According to ML-RPBE, a (31-1)-oriented Al9Ge surface (space group C2/m) has an adsorption energy of H by RPBE of 0.08 eV. At the ML model of the study of adsorption in HSE06+D4 (starting from r²SCAN's structures) level, a (103)-oriented RhPdSn4 surface (space group P4/mmm) shows an adsorption energy of H by HSE06+D4 of -0.02 eV. According to ML-RPBE, a (110)-oriented NbCoAuZn surface (space group P4mm) has an adsorption energy of O by RPBE of -1.42 eV. At the ML-RPBE level, a (10-1)-oriented Ca2YMoO6 surface (space group C2/m) shows an adsorption energy of H by RPBE of -0.14 eV. At the ML-RPBE level, a (10-14)-oriented PbBe(BO3)2 surface (space group R-3) shows an adsorption energy of CO by RPBE of -0.49 eV. According to ML-r2SCAN, a (130)-oriented KBiO4 surface (space group Cmcm) has an adsorption energy of O by r2SCAN of 2.91 eV. According to ML-RPBE, the (011) surface of K4Pm3Sn4 (space group Immm) has an adsorption energy of N by RPBE of -0.30 eV. At the ML-RPBE level, a (041)-oriented ZnSi2O5 surface (space group Cmce) shows an adsorption energy of Cl by RPBE of 0.53 eV. At the ML model of the study of adsorption in HSE06+D4 (starting from r²SCAN's structures) level, a (210)-oriented MgAg4Te3SeS3 surface (space group Pnma) shows an adsorption energy of O by HSE06+D4 of 1.45 eV. At the ML model of the study of adsorption in HSE06+D4 (starting from r²SCAN's structures) level, a (102)-oriented ScFeRh2 surface (space group P4/mmm) shows an adsorption energy of H2O by HSE06+D4 of -0.92 eV. At the ML-RPBE level, the (101) surface of ScAuGe (space group Pnma) shows an adsorption energy of H by RPBE of -0.23 eV. According to an ML model of the study of adsorption in HSE06+D4 (starting from r²SCAN's structures), a (111)-oriented HfMoBi surface (space group I4/mmm) has an adsorption energy of CO by HSE06+D4 of -2.28 eV. According to ML-RPBE, a (12-32)-oriented CsTe4Pd3S4 surface (space group R3) has an adsorption energy of H by RPBE of -0.07 eV. According to an ML model of the study of adsorption in HSE06+D4 (starting from r²SCAN's structures), the (010) surface of HfRh6Zn5 (space group Cmmm) has an adsorption energy of S by HSE06+D4 of -1.97 eV. According to ML-RPBE, a (201)-oriented MnSbTe surface (space group P2_13) has an adsorption energy of H by RPBE of 0.38 eV. According to ML-RPBE, the (110) surface of TaMnSi (space group Ima2) has an adsorption energy of N by RPBE of -1.50 eV. According to an ML model of the study of adsorption in HSE06+D4 (starting from r²SCAN+rVV10's structures), the (10-12) surface of Ta5N3 (space group P63/mmc) has an adsorption energy of S by HSE06+D4 of -3.65 eV. According to ML-r2SCAN, the (001) surface of Ta3ZnSi5 (space group C2) has an adsorption energy of H2O by r2SCAN of -0.81 eV. At the ML-r2SCAN level, a (010)-oriented CaGa2SnN4 surface (space group Pmn2_1) shows an adsorption energy of OH by r2SCAN of 0.07 eV. At the ML model of the study of adsorption in HSE06+D4 (starting from r²SCAN's structures) level, a (131)-oriented ScHf2N3 surface (space group C2/m) shows an adsorption energy of Cl by HSE06+D4 of -2.62 eV. At the ML model of the study of adsorption in HSE06+D4 (starting from r²SCAN+rVV10's structures) level, a (110)-oriented Fe2NbPt surface (space group Fm-3m) shows an adsorption energy of S by HSE06+D4 of -3.13 eV. According to ML-RPBE, a (010)-oriented Pt4Cu3Hg2 surface (space group Cmmm) has an adsorption energy of OOH by RPBE of 4.28 eV. At the ML model of the study of adsorption in HSE06+D4 (starting from r²SCAN's structures) level, a (10-1)-oriented InTi4Se8 surface (space group P2_1/m) shows an adsorption energy of N by HSE06+D4 of 0.54 eV. At the ML-r2SCAN level, a (010)-oriented Ag6AuSn surface (space group Pmm2) shows an adsorption energy of H by r2SCAN of 0.08 eV.